# Learned estimates of DFT results for known or invented materials (not calculations)

[ML-r2SCAN meta-GGA] a-Ti₀.₅₆Al₀.₃₈Ta₀.₀₆O₁.₈₄ (remark: a learned potential made the glass): formation energy = -2.94 eV/atom
[ML-r²SCAN with HSE06 band edges] monoclinic AgBO₂ (Cc), Be incorporated on the B sublattice (remark: further charges may be stable): transition level above valence band (0/-1) = 0.73 eV
[ML-r²SCAN+rVV10] a-Ge₀.₅₅Si₀.₂₅Zn₀.₂O₁.₈ (remark: a learned potential made the glass): formation energy = -2.02 eV/atom
[ML-r2SCAN meta-GGA] orthorhombic SrCoAs₂ (Pnnm): predicted band gap = 0.00 eV
[ML-r2SCAN meta-GGA] tetragonal YOF (P4/nmm) (remark: without LO-TO splitting): highest zone-center phonon = 546 cm-1
[ML-HSE06 with spin–orbit coupling] interface of AlₓGa₁₋ₓAs (x = 0.875) with AlP, strained to AlAs (001) (remark: this method failed a lab check): hole barrier from the first layer into the second = 0.40 eV
[ML-r2SCAN meta-GGA] triclinic MgZnAl₂Si₂N₆ (P1): shear modulus = 122 GPa
[ML-r²SCAN+rVV10 with HSE06 band edges] hexagonal InN (101̄0) on top of cubic KZnF₃ (100): valence offset (film less substrate) = 2.41 eV
[ML-r2SCAN meta-GGA] amorphous Al₂O₃ with a Ni₃Ti overlayer (remark: a learned potential made the glass): unrelaxed work of separation = 2.09 J/m²
[ML-r²SCAN+rVV10] a-Hf₀.₇₂Ti₀.₂₈OxNy (N/(N+O) = 0.34) (remark: a learned potential made the glass): Young's modulus = 160 GPa
[ML-HSE06 hybrid DFT] LaBi2O4At (P4/mmm): electronic permittivity = 6.42
[ML-r2SCAN meta-GGA] BaCuCrS3 (Cmcm): bulk modulus = 69 GPa
[ML-r²SCAN with HSE06 band edges] Cs4CdSi2Se7 (Cc), Bi on Se's site, in the growth that favours it most (remark: further charges may be stable): formation energy with Fermi level in mid gap = 1.60 eV
[ML-r2SCAN meta-GGA] tetragonal Cd₂SnSiN₄ (I4̄), (114) surface plane: surface energy = 1.85 J/m2
[ML-r²SCAN+D3] a-Al₁₄Se₇₁Te₁₅ (remark: a learned potential made the glass): predicted gap without tail states = 1.23 eV
[ML-r2SCAN meta-GGA] tetragonal NiIrCuAl₂ (I4mm), (001) surface plane: adsorption energy of F by r2SCAN = -1.21 eV
[ML-r²SCAN+rVV10] amorphous Sn51In32Fe17 oxide (remark: a learned potential made the glass): density = 6.53 g/cm³
[ML-r²SCAN with HSE06 band edges] film of BePd on GaN (0001) (remark: this method failed a lab check): electron barrier = 0.86 eV
[ML-HSE06 hybrid DFT] orthorhombic BaSrCu₂Bi₄O₈ (Cmcm): predicted band gap = 0.00 eV
[ML-r2SCAN meta-GGA] hexagonal TbGd₂Al₂RhO₉ (P6₃/mmc), (101̄0) surface plane: surface energy = 1.63 J/m2
[ML-r²SCAN with HSE06's shift] a-As₁₆Ga₅₈S₂₆ (remark: a learned potential made the glass; this method failed a lab check): predicted Tauc gap = 1.10 eV
[ML-r²SCAN+rVV10 with HSE06 band edges] orthorhombic Ca₂SiO₄ (100) on top of cubic BaSnO₃ (100): valence offset (film less substrate) = -0.27 eV
[ML-r2SCAN meta-GGA] orthorhombic La₂Pt₄Ga₃ (Cmce): plasma frequency = 2.95 eV
[ML-HSE06 with spin-orbit coupling where it matters, over all directions] InGa3Se6 (P-1): electron effective mass = 0.242 m_e
[ML-r2SCAN meta-GGA] tetragonal NaMgBi (P4/nmm), (001) surface plane: ionization potential = 3.20 eV
[ML-GW (G0W0@r²SCAN)] LiPaGeS4 (Imma): predicted band gap = 2.05 eV
[ML-r2SCAN meta-GGA] tetragonal MoOI₄ (I4/m), (210) surface plane: work function = 5.76 eV
[ML-r²SCAN+rVV10 with HSE06 band edges] GaS monolayer contacted by Sc (0001) (remark: this method failed a lab check): electron barrier = 1.62 eV
[ML-r²SCAN+rVV10 with HSE06 band edges] orthorhombic CuTe (001)/hexagonal Sr₃GaN₃ (0001) interface (remark: this method failed a lab check): electron barrier = 0.78 eV
[ML-r²SCAN+rVV10] tetragonal NaPrTe₂ (I4/mcm): shear modulus = 20.5 GPa
[ML-DFT (PBEsol)] rhombohedral Ti₂₂N₂₉ (R3̄m): predicted band gap = 0.00 eV
[ML-r2SCAN meta-GGA] hexagonal V₆Si₂Ge (P6̄2m): plasma frequency = 2.01 eV